ML-r2SCAN gives Pd2Au2Zn3 in C2/m an enthalpy of formation of -0.37 eV/atom.
ML-r2SCAN gives ScAuAgZn in P1 a shear elastic modulus of 30.6 GPa.
ML-r2SCAN predicts that the Y3Ru4Si4 (103) surface in I4/mmm has a COOH adsorption energy using the regularized-restored SCAN (r²SCAN) functional of -2.66 eV.
ML-r2SCAN predicts that a neutral vacancy on the O sublattice in Y6WO12 in R-3 (O-rich limit) has an E_f of 6.15 eV.
ML-r2SCAN predicts that CoRuB in P4/nmm has a Drude plasma energy ħΩ_p of 3.99 eV.
ML-r2SCAN+rVV10 predicts that monolayer PtTe2 on CoSi2(110) has an energy per unit area to separate the interface into unrelaxed slabs of 1.15 J/m².
ML-r2SCAN predicts that Cu2Ti2O5 in P-1 has an electron effective mass m* of 2.77 m0.
ML-r2SCAN+rVV10 with HSE06 band edges predicts that monolayer α-In2Se3 (octahedral In down) on Os(10-10) (remark: this method failed a lab check) has an n-type Schottky barrier height of 0.01 eV.